Estimates, from a fitted model

# ML-estimated polycrystalline bulk modulus [GPa]; ML-estimated formation enthalpy [eV/atom]; ML-estimated atomic volume [Å³ per atom]
NiH2S0.2Se0.8O5 = 56 -1.12 10.2
PdPtSi2 = 180 -0.59 14.8
ErSn1.3Ge0.7 = 70 -0.64 24
Re2O = 340 -0.51 12.3
Mg0.962Al0.0902Fe0.0078Si0.94O2.989 = 160 -3.20 10.2
Ir0.24Rh0.76 = 290 0.00 13.8
Ag₃P = 80 0.03 17.5
AlSi = 80 0.00 18.4
MnBr = 23 -0.84 24
DyP₃ = 78 -0.89 19.4
Co₅Si₃ [P6₃/mcm] = 210 -0.45 11.1
Sr3Mo2O9 = 72 -2.74 14.1
LuGe₂Pd₂ = 130 -0.77 17.5
NbAl₂ = 140 -0.40 16.1
Re7Si3 = 310 -0.23 13.8
Nd₄Ge₆Rh₇ = 130 -0.95 18.1